{"formula": "Ba5NbAs4O6", "sg": "Imm2", "xc": "ML-r²SCAN", "ε_elec from r2SCAN": 6.65}
{"formula": "LuMoO3", "sg": "Pnma", "xc": "ML-r2SCAN+U", "rigidity modulus [GPa]": 72}
{"formula": "Y2MnCoSi", "sg": "C2/c", "case": "(11-2) surface", "xc": "ML-r²SCAN", "work function [eV]": 3.43}
{"formula": "HfIn2Al", "sg": "I-4m2", "xc": "ML-r²SCAN", "formation enthalpy [eV/atom]": -0.24}